Compound	Symmetry	Method	Debye sound velocity vD [km s⁻¹]
Al3Ga2CuTa2	P-4m2, #115	ML-r2SCAN meta-GGA	3.76